Calculated results with some random noise added

approximate HSE06 predicts that Ga on Al's site next to a vacancy of O in α-Al2O3 has a thermodynamic +2/0 level above the valence band of 3.6 eV.

approximate HSE06 predicts that C on O's site next to Mg on Hf's site in monoclinic HfO2 has a 0/-2 level, VBM-referenced of 3.88 eV.

approximate HSE06 predicts that Li substituting for Ga and P on the N sublattice side by side in wurtzite GaN (remark: Li_Ga–P_N(+4) can rearrange into a lower defect; Li_Ga–P_N(+4) has rearranged away from the named sites; Li_Ga–P_N(+2) can rearrange into a lower defect; Li_Ga–P_N can rearrange into a lower defect) has a thermodynamic +4/+2 level above the valence band of 0.61 eV.

approximate HSE06 predicts that the Cl_C-Si_C complex in 4H-SiC has a +1/0 ionization level above the VBM of 2.28 eV.